{"formula": "rhombohedral AgYMgSeS2", "sg": "R3m, no. 160", "case": "N_{S} defect", "xc": "an ML model of the study of a defect (r2SCAN, against HSE06's band edges)", "remark": "further charges may be stable", "defect formation energy (DFE) with EF at the center of the band gap, under defect-favoring growth conditions [eV]": 2.2}